Estimated by a model fitted to DFT

| formula | space group | case | functional | result |
|---|---|---|---|---|
| α-Al2O3 | - | first-neighbour pair formed by one W atom in place of a host Al atom and substitutional Cl on the O site | estimated HSE06 | energy released by the reaction Cl_O(+1) + W_Al(+3) → Cl_O–W_Al(+4) -1.09 eV |
| β-Ga2O3 | C2/m | Cu substituting for Ga and Al on the Ga sublattice side by side | surrogate HSE06 | binding energy of the pair in charge state +1 0.05 eV |
| 4H-SiC | P63mc | Si vacancy with As on the C sublattice as its nearest neighbour | surrogate HSE06 | binding energy of the -2 complex 3.88 eV |
| bixbyite In2O3 | - | Sn_In substitutional defect in the first coordination shell of the Hf_In substitutional defect | ML-HSE06 | binding energy of the +2 complex -0.34 eV |
| rock-salt MgO | - | Ni at a Mg site paired with a Ni interstitial | ML-estimated HSE06 | E_B (neutral) 0.68 eV |
| bulk hexagonal BN | - | 1NN complex of a single B vacancy with the In-on-B substitution | ML-HSE06 | reaction energy gain for In_B(+1) + v_B(0) → In_B–v_B(+1) 4 eV |
| 2H-WS2 | P63/mmc | single Ga atom replacing W next to the Si-on-W substitution | ML-HSE06 | binding energy, neutral complex from neutral partners 0.36 eV |
| monoclinic ZrO2 | - | Si_Zr-H_i pair | ML-predicted HSE06 | binding energy (positive if they attract) (Fermi level at the conduction band's bottom) 0.63 eV |
| tetragonal SrTiO3 | - | complex of Li on the Sr site and Lu on the Ti site | ML-HSE06 | binding energy (positive if they attract) (Fermi level at the conduction band's bottom) 0.06 eV |
| HfO2 | Pca21 | one O atom in place of a host Hf atom directly beside one Lu atom in place of a host Hf atom | ML-predicted HSE06 | binding energy (positive if they attract) (Lu_Hf(-1) + O_Hf(-5) → Lu_Hf–O_Hf(-6)) -0.14 eV |
| silicon | - | interstitial Cr next to interstitial Mn | ML-predicted HSE06 | binding energy (positive if they attract) (Fermi level at the conduction band's bottom) 0.93 eV |
| germanium | - | Be-on-Ge substitution immediately neighbouring Si at a site normally held by Ge | estimated HSE06 | neutral-state association energy -0.11 eV |
| quartz-type GeO2 | - | La on Ge's site next to Y on Ge's site | ML-HSE06 | binding energy of the complex formed via La_Ge(0) + Y_Ge(-1) → La_Ge–Y_Ge(-1) 0.85 eV |
| β-Si3N4 | - | first-neighbour pair formed by Sr substituting for Si and the H interstitial | ML-HSE06 | binding energy (positive if they attract) (between neutral defects) 4.33 eV |
| zinc-blende GaAs | F-43m | As on Ga's site next to In on Ga's site | surrogate HSE06 | E_B (neutral) 0.08 eV |
| hexagonal GaN | - | complex of Ca in place of one Ga atom and a C interstitial | surrogate HSE06 | binding energy (Fermi level at mid-gap) 1.15 eV |
| HfZrO4 | Pc | C on Zr's site next to interstitial Na, an ordered alloy | ML-predicted HSE06 | complex binding energy for total charge -5 2.32 eV |